Learned estimates of DFT results for real and hypothetical materials (not calculations)

1. amorphous Ga17Se68Te15: ML-r²SCAN+rVV10 (remark: a learned potential made the glass) formation energy -0.19 eV/atom